Estimates, from a fitted model

Columns: ML-estimated fundamental band gap [eV]; ML-estimated formation enthalpy [eV/atom]
Cd₀.₈Hg₀.₂Cl₂ 5.1, -1.22
SnMgAsP₃ 0.9, -0.30
LaCl₃O₁₂ 7.6, -0.70
Al0.97In0.03N 5.7, -1.58
BaNd2NiOsO7 0.68, -2.62
Ir₂Ba₃O₇ 0.21, -2.07
CuIn0.25Al0.75Se2 2.0, -0.71
Sr₂As₂Se₅ 1.5, -1.08
LiFe(IO3)4 2.5, -0.73
GaAlSe3 2.7, -0.99
P2₁/c CsBa₂SnS₀.₁₆Se₃.₈₄Cl 2.4, -1.71
Pnma SrZn0.5Cu0.5O2 1.8, -2.20
TiO1.8N0.2 2.5, -3.05
KCdLuTe3 1.8, -1.14
Cd₂Na₂O₃ 2.5, -1.41
Ga₃SbAs₀.₃P₁.₇ 1.5, -0.39